A fitted model's guesses for materials that may not exist (not first-principles results):

Calculations on MgW₇Se₁₅F (Cm) with ML-r²SCAN+rVV10 yield an estimated E_gap of 0.0 eV.
Calculations on the ScFeSiNi₅(100) surface (F-43m) with ML-r2SCAN meta-GGA yield a r2SCAN-calculated oxygen adsorption energy ΔE_O of -1.6 eV.
Calculations on an Al₃Nb electrode on a-Al₂O₃ with ML-r2SCAN meta-GGA (remark: a learned potential made the glass; this method failed a lab check) yield an effective work function (EWF) of 3.7 eV.
With an ML model of the study of adsorption in HSE06 (starting from r²SCAN's structures), we obtain for the (01-11) surface of Dy42Mn3Al14Si4O7 (P-3m1) a DFT-HSE06 adsorption energy of atomic hydrogen of -1.2 eV.
With ML-r2SCAN meta-GGA, we obtain for the Be₃TaN₃(10-10) surface (P6₃/mmc) an E_surf of 2.1 J/m².
Calculations on In₈PdAs₇S₃₂ (I-4) with ML-r²SCAN+rVV10 yield a heat of formation of -0.3 eV per atom.
With ML-r²SCAN+rVV10, we obtain for P63/mmc InSe(0001) on F-43m SiGe(110) (remark: this method failed a lab check) a separation work of 0.3 J/m².
Calculations on Cr(110) on W-ended W2B(001) (CuAl2 structure) with ML-r²SCAN+rVV10 (remark: this method failed a lab check) yield an ideal work of separation (W_sep) of 5.2 J/m².